About these data: all values are estimated by a machine-learned model of the named method and are neither calculated nor measured. Some random noise has been added.

For reference, the estimated HSE06 binding energy (positive if they attract) (between neutral defects) for the Re-B pair (Re_{Ge}–B_{Si}) in zinc blende Si₀.₅Ge₀.₅ (ordered arrangement of the alloy atoms) is about 0.7 eV.
Density functional theory with estimated HSE06 puts the binding energy (neutral defects, isolated defects minus complex) for interstitial chromium paired with a substitutional platinum dopant in diamond cubic silicon at about 1.9 eV.
Property: incremental interstitial binding energy; system: a complex of one vacancy and four Te on adjoining lattice sites in diamond-cubic Ge (Fd-3m) after capturing one Ru atom in an interstitial position (remark: all defects neutral); estimated HSE06 value: 1.07 eV.
The short answer is that the estimated HSE06 complex binding energy (energy released on pairing) for neutral pair from neutral constituents for the (Ta<sub>Si</sub> + Ru<sub>Si</sub>) complex in zinc-blende Si<sub>0.5</sub>Ge<sub>0.5</sub> (chemically ordered alloy) is 0.98 eV.
[estimated HSE06] The sequential binding energy (energy with which the preformed neutral cluster holds one further neutral interstitial) for diamond-cubic Ge (Fd-3m) containing one Li atom in an interstitial position attached to a vacancy with three In on neighbouring lattice sites is about 1.4 eV.
For a system consisting of a Ni atom occupying a Ge lattice site adjacent to a Ba atom occupying a Si lattice site in zincblende Si0.5Ge0.5 (compositionally ordered alloy), the estimated HSE06 binding energy Eb for neutral pair from neutral constituents (energy released on pairing) is 1.6 eV.
Our estimated HSE06 estimate of the Eb (neutral defects, energy cost of separating the pair) for a W_Ge-Zn_Ge pair in diamond-cubic germanium is -0.2 eV.
Note that the estimated HSE06 total binding energy (fully separated minus clustered, neutral charge states throughout) for the TeAl3V complex in Si is 5.9 eV.
In the estimated HSE06 description of Ru_{i}–Al_{Si} in zinc-blende SiGe (ordered alloy structure), the binding energy of the complex for neutral defects (energy released on pairing) is about 1.4 eV.
The pairing energy for neutral defects (positive means attraction) obtained with estimated HSE06 for the Zn–Nb complex (Zn_Si–Nbᵢ) in zinc-blende Si₀.₅Ge₀.₅ (modeled as an ordered alloy) is 2.2 eV.
This section concerns the defect in α-germanium made by adding a single H interstitial to a vacancy with one Si on neighbouring lattice sites, whose attachment energy (one extra neutral interstitial joining a neutral cluster, positive if bound) in estimated HSE06 is about 2.65 eV.
Method: estimated HSE06; property: pairing energy (energy released on pairing) for neutral defects; structure: the Ru-Se pair (Ru_Si–Se_Si) in zinc-blende SiGe (compositionally ordered alloy); value: 1.3 eV.
If you need the trap binding energy (last interstitial only, all species neutral, positive if trapped) for the defect in diamond-cubic Ge (Fd-3m) made by adding an interstitial B atom to a dopant-vacancy complex of composition P4V, estimated HSE06 gives 2.95 eV.
